Rb<sub>2</sub>Ag<sub>3</sub>Cl<sub>5</sub> in C2/m, monoclinic / ML-r2SCAN+rVV10 / electron effective mass 0.4 m_0
KNaHgP<sub>2</sub>O<sub>7</sub> in P1, triclinic / ML-r2SCAN / electron effective mass 0.7 m_0
Ga<sub>3</sub>O<sub>4</sub> in P4<sub>2</sub>/mbc, tetragonal / ML-r2SCAN / electron effective mass 0.4 m_0
Cs2KSbF6 in Fm-3m / ML-r2SCAN / electron effective mass 1.7 m_0
Sr<sub>7</sub>TiN<sub>6</sub> in Pbcn, orthorhombic / ML-r2SCAN / electron effective mass 0.4 m_0
Mg7Al21Si9CN39 in C2/c / ML-r2SCAN+rVV10 / electron effective mass 0.6 m_0
La<sub>3</sub>Sn<sub>2</sub>GeF<sub>18</sub> in P4/m, tetragonal / ML-r2SCAN / electron effective mass 11 m_0
Mg2SnO4 in Pnma / ML-r2SCAN / electron effective mass 0.4 m_0